- calcium tungstate (No. 88), Cl<sub>O</sub>: ML-r2SCAN with HSE06 band edges (remark: further charges may be stable) ε(-/0) − E<sub>v</sub> 5.1 eV
- a-In<sub>2</sub>O<sub>3</sub>–Ta<sub>2</sub>O<sub>5</sub> (93 mol% In<sub>2</sub>O<sub>3</sub>, 7 mol% Ta<sub>2</sub>O<sub>5</sub>): ML-r2SCAN+rVV10 (remark: a learned potential made the glass) ρ 7.0 g/cc
- CdZn<sub>2</sub>P<sub>2</sub>O<sub>8</sub> (No. 14), Zn<sub>Cd</sub>: ML-r2SCAN with HSE06 band edges (remark: further charges may be stable) ε(-/0) − E<sub>v</sub> 5.0 eV
- Ir<sub>3</sub>Zr<sub>3</sub>Ge<sub>2</sub>B (No. 189): ML-DFT (r2SCAN) E<sub>f</sub> -1.0 eV per atom
- a-Si<sub>0.85</sub>Zr<sub>0.15</sub>O<sub>0.51</sub>N<sub>0.99</sub>: ML-r2SCAN+rVV10 (remark: a learned potential made the glass) modulus of elasticity 178 GPa
- Nb<sub>2</sub>FeMg<sub>2</sub>O<sub>8</sub> (No. 2): ML-r2SCAN+U estimated band gap 2.3 eV
- junction between LaScO<sub>3</sub> and K<sub>0.5</sub>Na<sub>0.5</sub>Ta<sub>0.5</sub>Nb<sub>0.5</sub>O<sub>3</sub> grown on KNbO<sub>3</sub>(001): an ML model of a dielectric-dependent hybrid+SOC (remark: this method failed a lab check) valence band step from the second layer to the first layer 0.0 eV
- a-La<sub>0.63</sub>Al<sub>0.37</sub>O<sub>1.13</sub>N<sub>0.25</sub>: ML-DFT (r2SCAN) (remark: a learned potential made the glass) zero-frequency dielectric constant 21
- amorphous Nb69Cu31: ML-DFT (r2SCAN) (remark: a learned potential made the glass) formation energy relative to the pure elements 0.2 eV per atom
- Sm<sub>5</sub>C<sub>3</sub>N (No. 186): ML-DFT (r2SCAN) mean linear CTE at room temperature 8 ppm/°C
- GaCsP<sub>2</sub> (No. 113): ML-r2SCAN+rVV10 bulk modulus K 35 GPa
- thallium thiocyanate (No. 57): ML-DFT (r2SCAN) (remark: without LO-TO splitting) highest Γ-point phonon frequency 2054 1/cm